Surrogate-model predictions

| Crystal | Space group | Case | Theory | Result |
|---|---|---|---|---|
| bixbyite In2O3 | - | substitutional F on the O site adjacent to substitutional Be on the In site | ML-estimated HSE06 | neutral binding energy 2.36 eV |
| bixbyite Y2O3 | - | 1NN complex of substitutional P on the O site with Mg substituting for Y | ML-predicted HSE06 | binding energy (positive if they attract) (between neutral defects) 2.85 eV |
| cuprite (Cu2O) | - | H interstitial beside a Cd atom occupying a Cu site | ML-estimated HSE06 | neutral complex dissociation energy 0.98 eV |
| Si-I | - | Bi at a Si site paired with Mo on the Si site | ML-HSE06 | neutral-state association energy 0.58 eV |
| wurtzite AlN | - | As at a site normally held by N paired with a single Be atom replacing Al at nearest-neighbour distance | surrogate HSE06 | equilibrium binding energy at the valence band's top 3.08 eV |
| 2H-MoS2 | - | As-on-S substitution next to an extra F atom between lattice sites | ML-HSE06 | binding energy of the complex formed via As_S(0) + F_i(-1) + h⁺ → As_S–F_i(0) 0.34 eV |
| germanium | - | P on Ge's site next to interstitial Ni | estimated HSE06 | binding energy (positive if they attract) (Fermi level at mid-gap) 0.02 eV |
| wurtzite ZnO | - | nearest-neighbour configuration of P substituting for Zn and Na at a site normally held by Zn | ML-estimated HSE06 | energy gain upon Na_Zn(-1) + P_Zn(+1) → Na_Zn–P_Zn(0) 0.81 eV |
| sinoite (Si2N2O) | - | V_N-Ni_i pair | ML-HSE06 | association energy for v_N(-1) + Ni_i(0) → v_N–Ni_i(-1) 1.84 eV |
| β-Ga2O3 | - | As on Ga's site next to C on O's site | ML-HSE06 | binding energy (positive if they attract) (As_Ga(+2) + C_O(0) → As_Ga–C_O(+2)) 1.1 eV |
| HfO2 | Pca21 | first-neighbour pair formed by Mg at a site normally held by Hf and the Mn interstitial | estimated HSE06 | stabilization energy of the pair in Mg_Hf(-1) + Mn_i(+4) → Mg_Hf–Mn_i(+3) 2.86 eV |
| CuAu-I ordered InGaAs2 | P-4m2 | Fe on Ga's site next to a vacancy of As, an ordered alloy | ML-predicted HSE06 | complex binding energy for total charge 0 0.79 eV |
| InGaZnO4 | P2/m | nearest-neighbour pair of P on the Zn sublattice and the Mn-on-Zn substitution, an ordered alloy | estimated HSE06 | binding energy (positive if they attract) (Mn_Zn(0) + P_Zn(+1) → Mn_Zn–P_Zn(+1)) 0.19 eV |
| tetragonal SnO | - | Br_O-Ga_Sn complex | ML-HSE06 | energy gain upon Br_O(+1) + Ga_Sn(0) → Br_O–Ga_Sn(+1) 0.37 eV |
| 4H-SiC | - | nearest-neighbour configuration of Cl occupying one Si site and the S-on-C substitution | ML-predicted HSE06 | neutral binding energy 3.35 eV |
| anatase TiO2 | - | one Mn atom in an interstitial position as a nearest neighbour of P substituting for Ti | surrogate HSE06 | binding energy, neutral complex from neutral partners 0.79 eV |
| alpha-quartz SiO2 | P3221 | complex of magnesium on the silicon site and interstitial oxygen | ML-predicted HSE06 | fixed-charge binding energy for Mg_Si(-1) + O_i(0) → Mg_Si–O_i(-1) 1.98 eV |
| θ-Al2O3 | - | Si_O substitution beside B in place of one Al atom | ML-predicted HSE06 | binding energy for B_Al(0) + Si_O(+4) → B_Al–Si_O(+4) 2.26 eV |
| 2H-WSe2 | P63/mmc | As on Se's site next to N on Se's site | ML-HSE06 | charge-conserving binding energy for As_Se(-1) + N_Se(0) → As_Se–N_Se(-1) 0.08 eV |
| fluorite CeO2 | - | complex of a B atom occupying a Ce site and an O vacancy | ML-HSE06 | energy lowering upon pairing, B_Ce(-1) + v_O(+2) → B_Ce–v_O(+1) 1.08 eV |
| baddeleyite (ZrO2) | - | H_i interstitial beside a W atom occupying a Zr site | ML-predicted HSE06 | complex binding energy for total charge -2 0.04 eV |
| tetragonal SrTiO3 | - | Cu occupying one Ti site in the first coordination shell of substitutional Si on the Ti site | ML-estimated HSE06 | binding energy (positive if they attract) (Fermi level at the conduction band's bottom) 0.1 eV |
| tungstenite (WS2) | P63/mmc | nearest-neighbour pair of one Co atom in an interstitial position and substitutional Mg on the W site | ML-predicted HSE06 | binding energy (positive if they attract) (between neutral defects) 2.05 eV |
| rhombohedral LaAlO3 | - | 1NN complex of an empty Al lattice site with an extra K atom between lattice sites | estimated HSE06 | charge-neutral pair binding energy 5.97 eV |
| A-lanthanum oxide | - | defect pair of an interstitial vanadium atom and a beryllium dopant on a lanthanum site | surrogate hybrid DFT (HSE06) | pairing energy (energy cost of separating the pair) for E$_F$ at midgap 2.01 eV |
| zinc-blende CdTe | - | O in place of one Te atom next to substitutional Sr on the Cd sublattice | ML-estimated HSE06 | charge-neutral pair binding energy 0.64 eV |
| h-BN | - | Mn on the B site next to substitutional Sn on the B sublattice | estimated HSE06 | binding energy with the Fermi level at the conduction band's bottom -0.02 eV |
| zinc-blende SiGe | - | C_i-O_i complex, an ordered alloy | ML-estimated HSE06 | binding energy (positive if they attract) (C_i(0) + O_i(0) → C_i–O_i(0)) 1.13 eV |
| zinc-blende GaAs | - | nearest-neighbour configuration of B at a site normally held by Ga and Nb occupying one Ga site | surrogate HSE06 | stabilization energy of the pair in B_Ga(0) + Nb_Ga(0) → B_Ga–Nb_Ga(0) 0.07 eV |
| cubic BAs | F-43m | gallium replacing a boron atom beside chlorine at an arsenic site | estimated HSE06 | binding energy for E_F pinned at mid-gap 0.53 eV |
| α-GaN | - | O on N's site next to interstitial Mn | estimated HSE06 | binding energy (positive if they attract) (Fermi level at the valence band's top) -1.95 eV |
| bixbyite Sc2O3 | - | K_i defect paired with an interstitial Sc atom at nearest-neighbour distance | ML-estimated HSE06 | binding energy of the pair in charge state 0 0.88 eV |